Estimated by a model fitted to DFT

Rhenium diffusing interstitially in GaN (P63mc, hexagonal) (wurtzite, q = +2) was studied in estimated r²SCAN, where its migration barrier equals 1.35 eV.
Iron diffusing interstitially in HfO2 (P21/c, monoclinic) (monoclinic, q = 0) was studied in ML-HSE, where its migration barrier equals 2.3 eV.
Within ML-r²SCAN, gallium diffusing interstitially in Si (Fd-3m, cubic) (diamond-cubic, q = 0) is found to have a migration barrier of 1.2 eV.
Within surrogate HSE, sulfur diffusing interstitially in CdTe (F-43m, cubic) (zinc-blende, q = 0) is found to have a migration barrier of 0.65 eV.
Within ML-estimated r²SCAN, migration of the Br_Ta–V_Ta pair in Ta (Im-3m, cubic) (bcc) is found to have a migration barrier of 1.14 eV.
Within surrogate HSE, bromine diffusing interstitially in SiO2 (P3221, trigonal) (α-quartz, q = -1) is found to have a migration barrier of 0.25 eV.
Within surrogate HSE, F migration by the interstitial mechanism in SrTiO3 (I4/mcm) (tetragonal, charge -1) is found to have a migration barrier of 0.98 eV.
Within ML-estimated r²SCAN, C migration by the interstitial mechanism in AlN (P63mc) (wurtzite, charge +4) is found to have a migration barrier of 1.9 eV.
Tantalum diffusing interstitially in MoS2 (P63/mmc, hexagonal) (bulk 2H, q = +5) was studied in ML-HSE, where its migration barrier equals 1.5 eV.
Within surrogate r²SCAN, Bi migration by the vacancy mechanism in SiC (P63mc) (4H, on C's site, paired with a vacancy of C, charge +1) is found to have a migration barrier of 6.15 eV.
Within ML-predicted r²SCAN, vanadium migration by the interstitial mechanism in Ge (Fd-3m) (diamond-cubic, charge +3) is found to have a migration barrier of 0.98 eV.
Ruthenium diffusing interstitially in In2O3 (Ia-3, cubic) (bixbyite, q = 0) was studied in ML-predicted r²SCAN, where its migration barrier equals 1.63 eV.